Estimates, from a fitted model

Each compound, then its ML-estimated static dielectric constant
K3Sr2Tb3P4O18 11
NiGeO3 10
YZn2NbO6 [R3] 21
Ca3Sc1.6Bi0.4Ge3O12 18
Ho3MnO8 17
Li2ScH4ClO4 6.4
MgCd2WS6 [P21/c] 13
LiMnF3 9
MgAs2O6 10
TmH5Se2O8 7.6
GdSr2NbO6 [C2/m] 32
Y6C5 29
Tb3ClO8 13
CsC4O2Br2H3S 4.8
K2Sb2O7 9
Ge6HoO22Sb4Ta 13
K4Ru2OBr10 [I4/mmm] 10
ZnPdO3 14
Se0.8Te0.2 15
Ba2Eu3VMo2O13 19
scandium bromide 7.3
Si0.8Ge0.2Sb2 25
EuPRuO6 13
Ca2MnSi2O7 10
Ba2CaO3 33
Cl4MoS 5.4
Sr3BaNb2O9 23
Sr6Er2Sn4O17 17
Hf3SiO8 16
In3Rh3Co2F24 5.4
Ba0.98Fe0.02Te2 12
Cu2N4Zn 9